Formula  Symmetry  Case  Functional  Result
CaBa3Pd2 (111) surface  Cmmm  -  an ML model of the study of adsorption in HSE06+D4 (starting from r2SCAN's structures)  NH adsorption energy (HSE06+D4) -0.94 eV
Zn3InGaAu3 (010) surface  Cmm2  -  ML-r2SCAN  DFT-r2SCAN adsorption energy of atomic oxygen 0.71 eV
NpNiPt (013) surface  Imma  -  ML-RPBE  H adsorption energy (RPBE) -0.59 eV
carbon dioxide (CO2)  P4_2/mnm  (110) facet  ML-RPBE  N adsorption energy (RPBE) 3.08 eV
C18H16 (101) surface  C2/c  -  ML-r2SCAN  DFT-r2SCAN NH3 adsorption energy -0.67 eV
InHf3N2 (10-10) surface  P6_3/mmc  -  ML-RPBE  H adsorption energy (RPBE) -0.56 eV
TaPtGe  Pnma  (121) surface  an ML model of the study of adsorption in HSE06 (starting from r2SCAN+rVV10's structures)  DFT-HSE06 adsorption energy of atomic sulfur -2.08 eV
Ti4Pt3Ir6S8 (0001) surface  P-3  -  ML-RPBE  energy of adsorption of CH3 (GGA-RPBE) 0.77 eV
Ir5Si3 (01-15) surface  R-3m  -  ML-RPBE  H adsorption energy (RPBE) -0.49 eV
CrHf2N2  I4/mmm  (001) surface  ML-RPBE  O adsorption energy (RPBE) -0.57 eV
Nd3Cu5Sn5 (100) surface  C2/m  -  ML-RPBE  energy of adsorption of CO (GGA-RPBE) -0.75 eV
RuIr8 (301) surface  I4/mmm  -  ML-r2SCAN  DFT-r2SCAN H2O adsorption energy -0.66 eV
MgSc2Ti3BiC2 (10-12) surface  P6_3/mmc  -  an ML model of the study of adsorption in HSE06+D4 (starting from r2SCAN's structures)  E_ads(O) from HSE06+D4 -3.49 eV
silver ferrite (AgFeO2)  R-3m  (01-12) facet  an ML model of the study of adsorption in HSE06 (starting from r2SCAN's structures)  energy of adsorption of H2O from the Heyd–Scuseria–Ernzerhof (HSE06) functional -0.57 eV
BaIr2Sn2 (110) surface  I4/mmm  -  an ML model of the study of adsorption in HSE06+D4 (starting from r2SCAN's structures)  OH adsorption energy (HSE06+D4) -0.69 eV
Y2Mg2Si2S  P63/mmc  (0001) surface  an ML model of the study of adsorption in HSE06 (starting from r2SCAN's structures)  energy of adsorption of H2O from the Heyd–Scuseria–Ernzerhof (HSE06) functional -0.73 eV